These calculated values have been blurred a little, so none is exact

zinc-blende GaAs, substitutional Ga on the As site and C occupying one As site side by side; approximate HSE06; energy of the -2/-3 transition above the valence band top: 1.07 eV